Formula, Space group, Case, Method, Remark, Result
WTiCr, P3m1, -, ML-DFT (r2SCAN), -, saturation magnetization 0.02 T
Hf2TiS6, C2/m, "Ta on Ti's site, in the growth that favours it most", ML-r²SCAN+rVV10 with HSE06 band edges, further charges may be stable, defect formation energy of the +1 charge state for E_F at the valence band edge -0.8 eV